Estimates, from a fitted model

# ML-estimated workfunction [eV]; ML-estimated characteristic Debye temperature [K]
Cr0.92Mn0.08: 4.4, 586
Li12Al3FeO12: 3.9, 702
In0.9Y0.1PtMg: 4.0, 241
lead disulfide: 4.5, 206
Si2Ni3W: 4.8, 381
NiFe2S4: 5.2, 370
Zn1.32Sn0.68N2: 4.7, 461
Rb2ZrI6: 4.6, 111
Cu7Se6F: 5.2, 207
Cs2CoSe2 (space group Ibam): 3.0, 131
CeSn4: 4.1, 202
Pt2P (space group I4/mmm): 5.3, 220
La0.5Ca0.5B6: 2.8, 897
GaLuCl6 (space group P21/c): 5.6, 162
SrTi0.99Fe0.01O3: 4.4, 518
Mn3Sb6Ir2Se16: 4.9, 176
Rb3SrAg2: 2.2, 104
ZnBi2O4: 5.1, 243
Ga2GeSe: 4.8, 294
lutetium hexaboride: 4.9, 595
MnIr3: 5.2, 381
Yb7Zn6 (space group Pnma): 3.0, 186
Co0.95Mg0.05: 4.7, 453
Ca0.6Eu0.4B6: 3.3, 756
Pd3Se4: 5.2, 211
Se0.99S0.01 (space group P3121): 4.8, 150
BaMnTeF: 3.6, 222
LaSmBe13: 3.2, 699
TbS2: 4.7, 316
InAsTe: 4.8, 180
ZrS0.5O1.5: 4.7, 503
CaP6: 4.4, 359